{"formula": "NaSb3Te2", "sg": "P-3m1", "case": "Al on Na's site", "xc": "an ML model of the study of a defect (r²SCAN+rVV10, against HSE06's band edges)", "remark": "further charges may be stable", "ΔHf of the defect at EF = E_VBM + Eg/2 in its most favorable growth limit [eV]": 0.88}
{"formula": "Ba2Sn3O8", "sg": "C2/m", "case": "C_O, at the chemical potential limit most favorable to the defect", "xc": "ML-r²SCAN with HSE06 band edges", "remark": "further charges may be stable", "energy of defect formation with the Fermi level at the gap centre [eV]": 4.36}
{"formula": "Ce3PuO8", "sg": "R-3m", "case": "Sb_O, at the chemical potential limit most favorable to the defect", "xc": "ML-r²SCAN with HSE06 band edges", "remark": "further charges may be stable", "energy of defect formation with the Fermi level at the gap centre [eV]": 4.47}
{"formula": "Tl2Rh2US6", "sg": "C2/m", "case": "H_i", "xc": "an ML model of the study of a defect (r²SCAN+rVV10, against HSE06's band edges)", "remark": "further charges may be stable", "ΔHf of the defect at EF = E_VBM + Eg/2 in its most favorable growth limit [eV]": 1.16}
{"formula": "Cd4OS3", "sg": "Pmn21", "case": "Li_Cd", "xc": "an ML model of the study of a defect (r²SCAN, against HSE06's band edges)", "remark": "further charges may be stable", "ΔHf of the defect at EF = E_VBM + Eg/2 in its most favorable growth limit [eV]": 1.54}
{"formula": "AuIn3Sb2S2", "sg": "P-4m2", "case": "In_Au, at the chemical potential limit most favorable to the defect", "xc": "ML-r²SCAN+rVV10 with HSE06 band edges", "remark": "further charges may be stable", "energy of defect formation with the Fermi level at the gap centre [eV]": 0.03}
{"formula": "Sr6ZrO8", "sg": "Fm-3m", "case": "Ir on Sr's site", "xc": "an ML model of the study of a defect (r²SCAN, against HSE06's band edges, with one trapped carrier's self-interaction removed)", "remark": "further charges may be stable", "ΔHf of the defect at EF = E_VBM + Eg/2 in its most favorable growth limit [eV]": 2.12}
{"formula": "CaGe2O5", "sg": "Pbam", "case": "Zn on Ge's site, in the growth that favours it most", "xc": "ML-r²SCAN with HSE06 band edges", "remark": "further charges may be stable", "energy of defect formation with the Fermi level at the gap centre [eV]": 2.19}
{"formula": "Cu2GaAlO4", "sg": "P-3m1", "case": "Li on Al's site, in the growth that favours it most", "xc": "ML-r²SCAN with HSE06 band edges", "remark": "further charges may be stable", "energy of defect formation with the Fermi level at the gap centre [eV]": 0.35}
{"formula": "Ca3Ag4I10", "sg": "P-1", "case": "Co_i", "xc": "an ML model of the study of a defect (r²SCAN+rVV10, against HSE06's band edges)", "remark": "further charges may be stable", "ΔHf of the defect at EF = E_VBM + Eg/2 in its most favorable growth limit [eV]": 1.90}
{"formula": "chalcopyrite silver indium telluride", "case": "H_i, at the chemical potential limit most favorable to the defect", "xc": "ML-r²SCAN+rVV10 with HSE06 band edges", "remark": "further charges may be stable", "energy of defect formation with the Fermi level at the gap centre [eV]": 1.74}
{"formula": "Ba2O(CN2)", "sg": "R-3m", "case": "N_O, at the chemical potential limit most favorable to the defect", "xc": "ML-r²SCAN with HSE06 band edges", "remark": "further charges may be stable", "energy of defect formation with the Fermi level at the gap centre [eV]": 0.84}
{"formula": "Sr3CdCO6", "sg": "P4/ncc", "case": "F_O, at the chemical potential limit most favorable to the defect", "xc": "ML-r²SCAN with HSE06 band edges", "remark": "further charges may be stable", "energy of defect formation with the Fermi level at the gap centre [eV]": 0.54}
{"formula": "Ga3AsP2", "sg": "Cc", "case": "Se on P's site, in the growth that favours it most", "xc": "ML-r²SCAN+rVV10 with HSE06 band edges", "remark": "further charges may be stable", "energy of defect formation with the Fermi level at the gap centre [eV]": 0.48}
{"formula": "Sr2ScTaO6", "sg": "I4/m", "case": "Co_Ta, at the chemical potential limit most favorable to the defect", "xc": "ML-r²SCAN with HSE06 band edges", "remark": "further charges may be stable", "energy of defect formation with the Fermi level at the gap centre [eV]": 0.01}
{"formula": "Ge19S22", "sg": "Amm2", "case": "Ge_S, at the chemical potential limit most favorable to the defect", "xc": "ML-r²SCAN+rVV10 with HSE06 band edges", "remark": "further charges may be stable", "energy of defect formation with the Fermi level at the gap centre [eV]": 1.36}
{"formula": "SbS2", "sg": "C2/m", "case": "Se_Sb", "xc": "an ML model of the study of a defect (r²SCAN+rVV10, against HSE06's band edges)", "remark": "further charges may be stable", "ΔHf of the defect at EF = E_VBM + Eg/2 in its most favorable growth limit [eV]": 0.71}
{"formula": "Bi2GeO5", "sg": "Cmc21", "case": "Pb_Bi, at the chemical potential limit most favorable to the defect", "xc": "ML-r²SCAN with HSE06 band edges", "remark": "further charges may be stable", "energy of defect formation with the Fermi level at the gap centre [eV]": 0.43}
{"formula": "BeS", "sg": "P63mc", "case": "S on Be's site, in the growth that favours it most", "xc": "ML-r²SCAN+rVV10 with HSE06 band edges", "remark": "further charges may be stable", "energy of defect formation with the Fermi level at the gap centre [eV]": 3.18}
{"formula": "gallium tantalate (GaTaO4)", "sg": "P2/c", "case": "substitutional vanadium impurity at the Ta site, at the chemical potential limit most favorable to the defect", "xc": "ML-r²SCAN with HSE06 band edges", "remark": "further charges may be stable", "energy of defect formation with the Fermi level at the gap centre [eV]": 0.71}
{"formula": "barium calcium tungstate (Ba2CaWO6)", "sg": "C2/m", "case": "Ca_Ba, at the chemical potential limit most favorable to the defect", "xc": "ML-r²SCAN with HSE06 band edges", "remark": "further charges may be stable", "energy of defect formation with the Fermi level at the gap centre [eV]": 0.78}
{"formula": "Pb5Hf4TiO15", "sg": "Cm", "case": "Sb_Pb, at the chemical potential limit most favorable to the defect", "xc": "ML-r²SCAN with HSE06 band edges", "remark": "further charges may be stable", "energy of defect formation with the Fermi level at the gap centre [eV]": 0.10}
{"formula": "double perovskite barium indium niobate", "case": "F_O, at the chemical potential limit most favorable to the defect", "xc": "ML-r²SCAN with HSE06 band edges", "remark": "further charges may be stable", "energy of defect formation with the Fermi level at the gap centre [eV]": 0.11}